Machine-learning estimates, not calculations

I4/mcm TiSb2(101) on Pmn21 Te2SO7(010) | ML-estimated r2SCAN+rVV10 (remark: this method failed a lab check: work of separation) | work per unit area to separate the interface into two free surfaces: 0.46 J/m²
Ce(111)/rock salt-structured TaN(001) | ML-estimated r2SCAN+rVV10 (remark: this method has passed no lab check, and failed one on pairs that react) | reversible work per unit area to separate the interface into two free surfaces: 2.66 J/m²
Mo3Ga(111) deposited on InSe(0001) (P-6m2) | ML-estimated r2SCAN+rVV10 (remark: this method failed a lab check: work of separation) | work per unit area to separate the interface into two free surfaces: 1.99 J/m²
TaMoN(001) deposited on Cu3NbS4(110) | ML-estimated r2SCAN+rVV10 (remark: this method failed a lab check: work of separation) | work per unit area to separate the interface into two free surfaces: 1.02 J/m²
P42/mnm MoO2(001) on Pnma Co2Si(001) | ML-estimated r2SCAN+rVV10 | work per unit area to separate the interface into two free surfaces: 2.4 J/m²
ZnGeAs2(101) deposited on CuInSe2(101) | ML-estimated r2SCAN+rVV10 | work per unit area to separate the interface into two free surfaces: 0.85 J/m²
SiTe2(0001) deposited on YCu5(10-10) | ML-estimated r2SCAN+rVV10 | work per unit area to separate the interface into two free surfaces: 2.15 J/m²
PdCoO2(0001) deposited on Zr5Al3C(0001) | ML-estimated r2SCAN+rVV10 | work per unit area to separate the interface into two free surfaces: 5.33 J/m²
PtCoO2(0001) deposited on CoPt(001) | ML-estimated r2SCAN+rVV10 | work per unit area to separate the interface into two free surfaces: 5.47 J/m²
trigonal GeO2(10-11) deposited on HfGeO4(001) | ML-estimated r2SCAN+rVV10 | work per unit area to separate the interface into two free surfaces: 1.85 J/m²
R-3m PdCoO2(0001) on R-3m B(10-11) | ML-estimated r2SCAN+rVV10 (remark: this method failed a lab check: work of separation) | work per unit area to separate the interface into two free surfaces: 5.14 J/m²
R-3m Ti8C5(01-12) on F-43m ZnTe(100) | ML-estimated r2SCAN+rVV10 (remark: this method failed a lab check: work of separation) | work per unit area to separate the interface into two free surfaces: 1.43 J/m²
Cmcm YSi(111) on Fm-3m Cu(100) | ML-estimated r2SCAN+rVV10 | work per unit area to separate the interface into two free surfaces: 2.45 J/m²
KInTe2(211) deposited on ZnV2O6(001) | ML-estimated r2SCAN+rVV10 | work per unit area to separate the interface into two free surfaces: 0.41 J/m²
P63/mmc Pt2Si3(10-10) on F-43m GaAs(100) | ML-estimated r2SCAN+rVV10 (remark: this method failed a lab check: work of separation) | work per unit area to separate the interface into two free surfaces: 1.58 J/m²
Sr(111)/tetragonal zirconia-structured HfO2(001) | ML-estimated r2SCAN+rVV10 (remark: this method failed a lab check: a work of adhesion's change between two substrates) | reversible work per unit area to separate the interface into two free surfaces: 1.27 J/m²